| Compound | Method | Remark | Work of separation [J/m²] |
|---|---|---|---|
| C2/m Y2Si2O7(110) on Fm-3m K2Pt(110) | ML-r2SCAN+rVV10 | this method failed a lab check | 0.95 |
| SrGa4(101) on NdGa2(10-11) | ML-r2SCAN+rVV10 | this method failed a lab check | 1.87 |
| P-4m2 HgCdTe2(001) [zincblende (100)] on F-43m HgSe(110) | ML-r2SCAN+rVV10 | this method failed a lab check | 0.40 |
| Zn(0001) on SiGe(110), coincidence cell 2 | ML-r2SCAN+rVV10 | this method failed a lab check | 1.31 |
| Cmcm ScGe2(010) on Fm-3m SrSe(100) | ML-r2SCAN+rVV10 | this method failed a lab check | 0.76 |
| MoGe2(101) on CaCN2(01-12) | ML-r2SCAN+rVV10 | this method failed a lab check | 0.76 |
| Mo(110) on Ru(0001), coincidence cell 2 | ML-r2SCAN+rVV10 | this method failed a lab check | 5.92 |
| As2Se3(010) on YF3(111) | ML-r2SCAN+rVV10 | this method failed a lab check | 0.33 |
| P2/c MgWO4(010) on Fm-3m HfN(100) | ML-r2SCAN+rVV10 | this method failed a lab check | 1.85 |
| PdCoO2(01-12) on cubic GeTe(100), coincidence cell 3 | ML-r2SCAN+rVV10 | this method failed a lab check | 1.09 |
| Mo3Ge(110) on CoCr2O4(110) | ML-r2SCAN+rVV10 | this method failed a lab check | 3.01 |
| Cs2HgO2(001) on Nd2S3(101) | ML-r2SCAN+rVV10 | this method failed a lab check | 0.59 |
| P63/mmc Ti(0001) on Amm2 BaTiO3(100) | ML-r2SCAN+rVV10 | this method failed a lab check | 3.25 |
| ZrS3(001) on trigonal SiO2(01-11) | ML-r2SCAN+rVV10 | this method failed a lab check | 0.32 |
| Zr5Ge3(10-10) on InGaP2(100) [zincblende (110)] | ML-r2SCAN+rVV10 | this method failed a lab check | 2.71 |
| ZnAl2S4(100) on TiN(100) | ML-r2SCAN+rVV10 | this method failed a lab check | 0.95 |
| Dy2O3(110) on PtS2(0001) | ML-r2SCAN+rVV10 | this method failed a lab check | 0.49 |
| Hf2S(0001) on Hf5Te4(110) | ML-r2SCAN+rVV10 | this method failed a lab check | 2.27 |
| LiF(100) on IrP3(100) | ML-r2SCAN+rVV10 | this method failed a lab check | 0.23 |
| CoSi2(110) on MgTe(11-20) | ML-r2SCAN+rVV10 | this method failed a lab check | 0.92 |
| ScPt(110) on Ag2GeO3(011) | ML-r2SCAN+rVV10 | this method failed a lab check | 3.04 |
| Tb(0001) on Lu(0001) | ML-r2SCAN+rVV10 | this method failed a lab check | 2.50 |
| I-42d CuInS2(110) on R-3m RbLaO2(10-14) | ML-r2SCAN+rVV10 | this method failed a lab check | 0.71 |
| BaSiO3(001) on CsF(100) | ML-r2SCAN+rVV10 | this method failed a lab check | 0.50 |